At the ML-r2SCAN level, glassy Si₂₈.₇Ta₄.₉La₃.₇O₃₇.₆N₂₅.₁ (remark: a learned potential made the glass) shows a static dielectric constant of 9.4. At the ML-r2SCAN level, glassy Hf₄₀.₇O₁₅.₄N₄₃.₉ (remark: a learned potential made the glass) shows a static dielectric constant of 26.3. At the ML-r2SCAN level, glassy Hf₁₄.₃Al₁₃.₆Ta₃.₈Zr₃.₁O₆₅ (remark: a learned potential made the glass) shows a static dielectric constant of 15.6. According to ML-r2SCAN, glassy Si₂₀Ta₁₂.₈O₅₇.₈N₉.₄ (remark: a learned potential made the glass) has a static dielectric constant of 8.4.